AgZnAlS3 (C222_1, orthorhombic), (021) surface plane; ML-r²SCAN+rVV10; surface energy 0.7 J/m2
amorphous Ge25Sb28Te26Se21; ML-r²SCAN+rVV10 (remark: a learned potential made the glass); formation energy 0.0 eV/atom
Sr(111) on top of olivine-type BeAl2O4(100); ML-r²SCAN+rVV10 (remark: this method failed a lab check); work of separation 1.7 J/m²
Mn5Sn3P6Te2 (I-43m, cubic); ML-r²SCAN+rVV10; bulk modulus 52 GPa
Sc2Pt3Bi9 (C2/c, monoclinic); ML-r²SCAN, quasi-harmonic to first order; mean linear thermal expansion at 300 K by r2SCAN 13 10⁻⁶/K
RhPb2 deposited on AlGaN2(000-1); ML-DFT (r2SCAN); interface energy 2.0 J/m²
Sc2Si4GeO13 (F222, orthorhombic); ML-hybrid DFT (HSE06); electronic permittivity 3.1
ScTi4RuSe8 (C2/m, monoclinic); ML-DFT (r2SCAN); energy of formation -1.3 eV/atom
In0.5625Al0.4375As0.1875P0.8125/Al0.0625In0.9375P heterojunction, (110) orientation, at the in-plane lattice constant of InP; ML-HSE06 with spin–orbit coupling (remark: this method failed a lab check); hole barrier from the first layer into the second 0.0 eV
Ti3Ni/amorphous SiO2 interface; ML-DFT (r2SCAN) (remark: a learned potential made the glass; this method failed a lab check); effective work function 3.7 eV
YbCd2Bi4Te2 (P4/mmm), Te and Yb on each other's sites, charge: 0; ML-r²SCAN+rVV10; energy to exchange two nearby atoms 2.6 eV
Fm-3m Pt(110) on Cmc21 Si2N2O(010); ML-r²SCAN+rVV10 with HSE06 band edges (remark: this method failed a lab check); electron barrier 4.7 eV
LiCr2GaN3O14 (P-1, triclinic), Ni dopant on a Ga site; ML-DD-RSH-CAM (remark: further charges may be stable); transition level above valence band (0/-1) 1.7 eV
Au, hafnium dissolved at low concentration; ML-DFT (r2SCAN); heat of solution from its element -1.8 eV
ZnInAsSe (R3m); ML-r²SCAN and r²SCAN+rVV10; electronic permittivity 9
Hf(0001) on top of CrB-type YSi(010); ML-r²SCAN+rVV10 (remark: this method failed a lab check); work of separation 2.5 J/m²